Estimated by a model fitted to DFT

{"compound": "orthorhombic Ca3GeO(011)/orthorhombic SrGa2Te4(110)", "method": "estimated r²SCAN+rVV10", "work of interfacial separation [J/m²]": 1.71}